Properties predicted by machine learning for materials that may not exist (not first-principles results):

Within ML-DFT (r2SCAN), MgAgSn2 (P3m1) is found to have a ΔEf of -0.01 eV atom⁻¹. Within ML-PBE0, a vacant O site (Vac_{O}) in La2O3 (Ia-3, no. 206) (remark: further charges may be stable) is found to have a (1+/0) donor level above the valence band of 4.46 eV. A (211)-oriented surface of ZnScBi2 (I-42d, no. 122) was studied in ML-DFT (r2SCAN), where its surface energy per unit area equals 0.43 J m⁻². Within ML-r2SCAN+rVV10 with HSE06 band edges, a MoP (10-11) contact on ScAl3N4 (010) [wurtzite (11-20)] (remark: this method failed a lab check) is found to have an n-type Schottky barrier of 2.23 eV. amorphous Ti47Hf41Na12 oxide was studied in ML-DFT (r2SCAN) (remark: a learned potential made the glass), where its ε(0) equals 21.7. Within ML-r2SCAN on a learned potential's paths, Sn vacancy diffusion in Sn3Al (P6_3/mmc, no. 194) (path: the easiest) is found to have a migration barrier of 0.24 eV. Within ML-hybrid DFT (HSE06), a (100)-oriented surface of Sr5TeS4 (P2_1, no. 4) (from the bulk band edges) is found to have an ionization potential (IP) of 4.94 eV. amorphous 93Ta2O5–7Al2O3 (mol%) was studied in ML-DFT (r2SCAN) (remark: a learned potential made the glass), where its ε(0) equals 17.6. CaAc3La3TiN8 (P6_3/mmc, no. 194) was studied in ML-r2SCAN, quasi-harmonic to first order, where its direction-averaged linear expansion coefficient αL(300 K) computed with the r2SCAN functional equals 10.3 ppm/°C. Ca2BrHF2 (P4mm, no. 99) (at 300 K) was studied in ML-r2SCAN+rVV10, where its lattice thermal conductivity without isotope scattering equals 4.2 W m⁻¹ K⁻¹. Within ML-r2SCAN+D4, Y2CH2 (P-3m1, no. 164) is found to have a ΔEf of -0.73 eV atom⁻¹. Y5BTe4 (I4/m, no. 87) was studied in ML-r2SCAN+rVV10, where its predicted Eg equals 0.00 eV. Within an ML model of a dielectric-dependent hybrid+SOC, LaInO3/BaZr0.75Ti0.25O3 on Ba0.5Pb0.5SnO3(001) (remark: this method failed a lab check) is found to have a valence-band edge of the first layer above that of the second layer of 0.24 eV. Bi (0001) on LiCl (001) was studied in ML-r2SCAN+rVV10 with HSE06 band edges, where its n-type Schottky barrier equals 3.97 eV. Within ML-r2SCAN with HSE06 band edges, VIr3 on β-Ga2O3(001) (remark: this method failed a lab check) is found to have an n-type Schottky barrier of 0.59 eV. Within ML-DFT (r2SCAN), ScPt2Ge (Cmcm, no. 63) is found to have an intraband plasma frequency of 3.89 eV.